# Learned estimates of DFT results for possibly hypothetical materials

| compound | space group | method | remark | predicted onset–gap separation (E_onset − E_gap) [eV] |
|---|---|---|---|---|
| SrVOCl₄ | Pca2₁, #29 | ML-r2SCAN+U shifted to the HSE06 gap | - | 0.079 |
| Mn₇CrO₁₆ | P2/m, #10 | ML-r2SCAN+U shifted to the HSE06 gap | - | 0.185 |
| NiSi₄P₄ | P1, #1 | ML-r2SCAN shifted to the HSE06 gap | - | 0.346 |
| CdGeB₁₂As₄ | I4̄2d, #122 | ML-r2SCAN+rVV10 shifted to the HSE06 gap | - | 0.734 |
| Ba₂LuNpO₆ | Fm3̄m, #225 | ML-r2SCAN shifted to the HSE06 gap | - | 0.400 |
| Cs2CdOsI2Cl6 | I4/mmm | ML-r2SCAN+rVV10 shifted to the HSE06 gap | - | 0.227 |
| Ag₂NiTi₂O₆ | P3̄1m, #162 | ML-r2SCAN shifted to the HSE06 gap | - | 0.234 |
| K₂AgUF₈ | P2/m, #10 | ML-r2SCAN+U shifted to the HSE06 gap | - | 0.190 |
| Ba6AlIn4P9 | R3 | ML-r2SCAN shifted to the HSE06 gap | - | 0.104 |
| NaPb₂LaS₄ | P2/m, #10 | ML-r2SCAN shifted to the HSE06 gap+SOC | - | 0.370 |
| TiTeSe₄ | P2/m, #10 | ML-r2SCAN+rVV10 shifted to the HSE06 gap | - | 0.198 |
| SrTc₂O₈ | C2/m, #12 | ML-r2SCAN shifted to the HSE06 gap | - | 0.112 |
| YErS₃ | Pnma, #62 | ML-r2SCAN shifted to the HSE06 gap | 4f levels left out | 0.585 |
| Ba₃Zr₃V₄GeO₁₉ | I4mm, #107 | ML-r2SCAN+U shifted to the HSE06 gap | - | 0.269 |
| Rb₈Ga₂O₇ | P1, #1 | ML-r2SCAN+U shifted to the HSE06 gap | - | 0.246 |
| Ta₃SiGe₃H₁₁Se | P6̄m2, #187 | ML-r2SCAN+rVV10 shifted to the HSE06 gap | - | 0.443 |
| Mg2SbH | P4/nmm | ML-r2SCAN shifted to the HSE06 gap | - | 1.499 |
| PbZrO4 | I41/a | ML-r2SCAN shifted to the HSE06 gap | - | 0.131 |
| Br5Cr2F12 | C2/m | ML-r2SCAN shifted to the HSE06 gap | - | 0.152 |
| K₄RaCa₇Bi₄O₁₆ | I4̄m2, #119 | ML-r2SCAN shifted to the HSE06 gap+SOC | - | 0.206 |
| Ta12CrCd6WO44 | P3m1 | ML-r2SCAN+U shifted to the HSE06 gap | - | 0.132 |
| RbSeF₃ | P2₁/m, #11 | ML-r2SCAN+rVV10 shifted to the HSE06 gap | - | 0.094 |
| LaYAlInTe₃O₃ | P1, #1 | ML-r2SCAN shifted to the HSE06 gap | - | 0.334 |
| Cs₂TlAs | P2₁/m, #11 | ML-r2SCAN+rVV10 shifted to the HSE06 gap | - | 0.119 |